Machine-learning estimates, not calculations

* 413 MAX phase AlTi₄N₃(0001) covered by orthorhombic BiTi₈O₇(010): ML-r2SCAN+rVV10 interfacial work of separation 3.35 J/m²